At the ML-r²SCAN+rVV10 level, trigonal Al3SbSe2 in P-3m1 shows a volume per atom of 26.3 Å3/atom.